Machine-learning estimates, not calculations

When one Br atom in place of a host As atom as a nearest neighbour of Mg occupying one B site in cubic BAs (F-43m) is calculated with estimated HSE06, the binding energy (positive if they attract) (Br_As(0) + Mg_B(-1) → Br_As–Mg_B(-1)) is 0.87 eV.

We ran estimated HSE06 on the C-on-Cd substitution directly beside an extra N atom between lattice sites in zinc-blende CdTe and found that its binding energy, neutral complex from neutral partners is 1.44 eV.